Machine-learning estimates, not calculations

Compound; Theory; Remark; Work of separation [J/m²]
Pnnm Ti2Se(110) on P-62m Pd2Si(10-10); ML-r²SCAN+rVV10; -; 3.47
Hf₂Te(100) on PbSb₂O₆(101̄1); ML-r²SCAN+rVV10; this method failed a lab check: work of separation; 2.53
Co₂B(211) on Li(100); ML-r²SCAN+rVV10; -; 2.57
Cr₃Si(100) on SrAgP(101̄4); ML-r²SCAN+rVV10; this method failed a lab check: work of separation; 1.94